Output of a DFT surrogate (not calculations):

Compound & Symmetry & Theory & Remark & Result \\
\hline
Ba3CaTcTe3O15 & P21/c & ML-r2SCANh & without LO-TO splitting & top optical phonon 783 cm⁻¹ \\
amorphous Po$_{86}$Ga$_7$As$_7$ & - & an ML model of a learned potential & - & density 5.63 g/cm³ \\
fluorite-type NiSi$_2$(111) on tetragonal BaAu$_2$O$_4$(100) & - & ML-r2SCAN+rVV10 & this method failed a lab check & work of separation 4.04 J/m² \\
orthorhombic KLi$_3$Ca$_2$I$_8$ & Cmm2, #35 & ML-r2SCANh & - & electronic permittivity 3.21 \\
orthorhombic Be$_2$CON$_2$ & Pmn2$_1$, #31 & ML-r2SCAN+rVV10 & - & shear modulus 146 GPa \\
Sr4H4S4BrCl3 & P21/c & ML-r2SCAN+rVV10 & - & mean electron mass 0.74 electron masses \\
orthorhombic GeSnTe & Pca2$_1$, #29 & ML-r2SCAN+rVV10 & - & plasma frequency 2.22 eV \\
orthorhombic La$_4$AgSn$_8$ (001) surface & Pmm2, #25 & ML-r2SCAN & - & work function 3.81 eV \\